Surrogate-model predictions

ML-r2SCAN+rVV10 gives Pnma palladium monosilicide (101) on P6_3mc cadmium sulfide (10-10) (remark: this method failed a lab check: work of separation) a work of separation of 1.1 J/m2.
ML-r2SCAN+rVV10 gives Fm-3m scandium antimonide (100) on Fm-3m vanadium nitride (100) a work of separation of 1.2 J/m2.
ML-r2SCAN+rVV10 predicts that R-3m NaInSe2 (01-12) on I4_1/a SrZnF4 (112) has a work of separation of 0.8 J/m2.
ML-r2SCAN+rVV10 gives R-3c LaCuO3 (10-14) on Pm-3m MgAu (110) a work of separation of 2.7 J/m2.
ML-r2SCAN+rVV10 predicts that P6_3/mmc Ta2AlC (0001) on I4/mmm molybdenum disilicide (110) has a work of separation of 5 J/m2.
ML-r2SCAN+rVV10 predicts that Pnma Ni2Si(100) on Pm-3m HoRh(110) has a work of separation of 3.5 J/m2.
ML-r2SCAN+rVV10 gives Pnma Pt2Ge3 (100) on P-62m tantalum nitride (10-10) a work of separation of 3.2 J/m2.
ML-r2SCAN+rVV10 gives Cmcm tantalum monoboride (010) on P2_1/m zirconium triselenide (001) (remark: this method failed a lab check: work of separation) a work of separation of 2.6 J/m2.